Estimated by a model fitted to DFT

Formula, Method, Remark, Result
CaCrO4(101) with a Co2Si(100) overlayer, estimated r2SCAN+rVV10, this method failed a lab check: work of separation, work of separation per unit area 1.78 J m⁻²
RbAu(110) with a BaSnO3(110) overlayer, estimated r2SCAN+rVV10, -, work of separation per unit area 1.06 J m⁻²
Pm-3m Pd3Sn(110) on Pnma NiGe(001), estimated r2SCAN+rVV10, -, work of separation per unit area 3.22 J m⁻²
SiGe(110) with a NdAlO3(10-14) overlayer, estimated r2SCAN+rVV10, -, work of separation per unit area 1.61 J m⁻²
CaSnF6(01-12) with a Mo3B2(100) overlayer, estimated r2SCAN+rVV10, this method failed a lab check: work of separation, work of separation per unit area 1.76 J m⁻²
BaO(100) with a KCl(100) overlayer, estimated r2SCAN+rVV10, -, work of separation per unit area 0.26 J m⁻²
Mo(110)/B-type pentoxide-structured Ta2O5(110) stack, estimated r2SCAN+rVV10, this method failed a lab check: a work of adhesion's change between two substrates, interface separation energy 1.68 J m⁻²
Cmcm ScGe(010) on Fd-3m SrPd2(100), estimated r2SCAN+rVV10, -, work of separation per unit area 2.33 J m⁻²
Pnnm CaBr2(010) on Pnma CaSnO3(100), estimated r2SCAN+rVV10, -, work of separation per unit area 0.92 J m⁻²
PtGe(001) with a ScPd3(100) overlayer, estimated r2SCAN+rVV10, -, work of separation per unit area 3.07 J m⁻²
PbZrO3(001) with a SrSnO3(010) overlayer, estimated r2SCAN+rVV10, -, work of separation per unit area 2.66 J m⁻²
monoclinic MoO2(100) with a LaZn5(0001) overlayer, estimated r2SCAN+rVV10, -, work of separation per unit area 1.91 J m⁻²
HfW2(110) with an YPo(100) overlayer, estimated r2SCAN+rVV10, -, work of separation per unit area 2.58 J m⁻²
Pm-3m SrHg(110) on I4/mcm KInTe2(211), estimated r2SCAN+rVV10, this method failed a lab check: work of separation, work of separation per unit area 0.94 J m⁻²
GdGaO3(001) with a SiC(110) (F-43m) overlayer, estimated r2SCAN+rVV10, -, work of separation per unit area 3.58 J m⁻²
P63/mmc Pt2Si3(0001) on I41/amd YSi2(001), estimated r2SCAN+rVV10, -, work of separation per unit area 2.5 J m⁻²